Surrogate-model predictions

ML-predicted r²SCAN+rVV10 gives Fd-3m NdPt2(111) on I4/mmm TiH2(101) an interfacial work of separation of 2.48 J m-2.

ML-predicted r²SCAN+rVV10 predicts that the Ru(0001)/PdHg(101) interface has an interfacial work of separation of 3 J m-2.

ML-predicted r²SCAN+rVV10 predicts that the ZnIn2Se4(100)/cubic C(100) interface has an interfacial work of separation of 1.55 J m-2.

ML-predicted r²SCAN+rVV10 gives the Pt3Si(11-1)/TiSi2(001) (Fddd) interface an interfacial work of separation of 3.84 J m-2.

ML-predicted r²SCAN+rVV10 gives Pm-3m Pd3Sn(100) on I4/mmm Ca4Sb2O(001) (remark: this method failed a lab check: work of separation) an interfacial work of separation of 1.98 J m-2.

ML-predicted r²SCAN+rVV10 gives Ce(111) in contact with ZnWO4(010) (wolframite structure) (remark: this method failed a lab check: a work of adhesion's change between two substrates) an interfacial work of separation of 2.04 J m-2.

ML-predicted r²SCAN+rVV10 gives the RuGe(100)/CaHBr(001) interface an interfacial work of separation of 0.33 J m-2.

ML-predicted r²SCAN+rVV10 predicts that Fm-3m LaSe(100) on P63/mmc Be(0001) has an interfacial work of separation of 1.77 J m-2.

ML-predicted r²SCAN+rVV10 predicts that the BaSe(100)/NaI(110) interface has an interfacial work of separation of 0.31 J m-2.

ML-predicted r²SCAN+rVV10 predicts that the Y5Si3(0001)/TaSi2(0001) interface has an interfacial work of separation of 2.88 J m-2.

ML-predicted r²SCAN+rVV10 gives Fd-3m LiZn(111) on Pm-3m Ba3SnO(111) an interfacial work of separation of 1.04 J m-2.

ML-predicted r²SCAN+rVV10 gives the MgAu(111)/HfN(100) interface an interfacial work of separation of 1.72 J m-2.

ML-predicted r²SCAN+rVV10 gives Co(0001) in contact with N-terminated Ta2N(−12−11) (ε-Fe2N structure) (remark: this method has passed no lab check, and failed one on pairs that react) an interfacial work of separation of 3.78 J m-2.

ML-predicted r²SCAN+rVV10 predicts that the Cr3Si(110)/Ag2GeS3(100) interface (remark: this method failed a lab check: work of separation) has an interfacial work of separation of 3.05 J m-2.

ML-predicted r²SCAN+rVV10 gives the Os(10-11)/AlP(110) interface (remark: this method failed a lab check: work of separation) an interfacial work of separation of 3.22 J m-2.

ML-predicted r²SCAN+rVV10 predicts that the Ag(111)/Ba2ZnO3(001) interface (remark: this method failed a lab check: work of separation) has an interfacial work of separation of 0.8 J m-2.

ML-predicted r²SCAN+rVV10 predicts that P21/c Sr2B2O5(001) on P21/m HfSe3(001) has an interfacial work of separation of 0.35 J m-2.

ML-predicted r²SCAN+rVV10 gives the TmIn3(110)/Ag3Sn(001) interface an interfacial work of separation of 1.6 J m-2.

ML-predicted r²SCAN+rVV10 gives the cubic SrZrO3(100)/MnO2(100) interface an interfacial work of separation of 1.39 J m-2.

ML-predicted r²SCAN+rVV10 predicts that the HfW2(100)/Rh(100) interface has an interfacial work of separation of 6.12 J m-2.

ML-predicted r²SCAN+rVV10 predicts that the YbHg(110)/Mo(100) interface has an interfacial work of separation of 2.74 J m-2.

ML-predicted r²SCAN+rVV10 predicts that the ScB2(10-11)/Hf2Si(211) interface has an interfacial work of separation of 3.46 J m-2.

ML-predicted r²SCAN+rVV10 predicts that the MgAg(100)/As(0001) interface has an interfacial work of separation of 0.9 J m-2.

ML-predicted r²SCAN+rVV10 predicts that P213 CoSi(110) on R-3m KDyS2(10-14) (remark: this method failed a lab check: work of separation) has an interfacial work of separation of 0.86 J m-2.